the single-layer MoS₂/NbSe₂ interface was studied in ML-r2SCAN+rVV10, where its Wad (unrelaxed) equals 0.30 J/m^2. Nb₃GaRh₂F₂₄ (R-3m, No. 166) was studied in ML-r2SCAN+rVV10, where its conduction-band effective mass equals 8.4 m₀. Within ML-r2SCAN meta-GGA, Li4Re2O9 (R3c) is found to have an average lattice thermal conductivity κL at 300 K without isotope scattering (Boltzmann transport equation, r2SCAN) of 1.50 W/(m·K). Within ML-r2SCAN+rVV10, Sc₂Si₂O₅(OH)₄ (P1, No. 1) is found to have an ε(0) of 8.4. Ti₂Nb₂CuNiPdPt (P4mm, No. 99) was studied in ML-r2SCAN meta-GGA, where its shear modulus equals 70 GPa. Within ML-r2SCAN meta-GGA, ScCrS₃ (R-3, No. 148) is found to have an average lattice thermal conductivity κL at 300 K without isotope scattering (Boltzmann transport equation, r2SCAN) of 9.2 W/(m·K). amorphous Al₀.₅₄Mg₀.₃₇Si₀.₀₉O₁.₃₆ was studied in ML-r2SCAN meta-GGA (remark: a learned potential made the glass), where its static dielectric constant ε0 equals 8.5. An O monovacancy in Zn₃P₄SeS₅O₂ (Cc, No. 9) (at the defect's most favorable μ limit) was studied in ML-r2SCAN+rVV10 with HSE06 band edges (remark: further charges may be stable), where its defect formation energy with EF halfway between the VBM and CBM equals 1.01 eV. TiAlN₂ (001) [rock salt (100)] grown on Sr₂Ru₃O₁₀ (110) was studied in ML-r2SCAN+rVV10 (remark: this method failed a lab check), where its separation work equals 4.80 J/m^2. Within ML-r2SCAN meta-GGA, a neutral O monovacancy in Zr₄SbO₆(AsO₄)₃ (Cm, No. 8) (O-rich conditions) is found to have a defect formation energy of 1.82 eV. Within ML-HSE06 with spin–orbit coupling, In0.6875Al0.3125As/Al0.375Ga0.625As0.1875Sb0.8125 on InP(001) (remark: this method failed a lab check) is found to have a valence band offset of In₀.₆₈₇₅Al₀.₃₁₂₅As with respect to Al₀.₃₇₅Ga₀.₆₂₅As₀.₁₈₇₅Sb₀.₈₁₂₅ of -0.68 eV. Ca3Ge2N2 (P21/m) was studied in ML-r2SCAN meta-GGA, where its formation energy from the elements equals -0.88 eV atom⁻¹.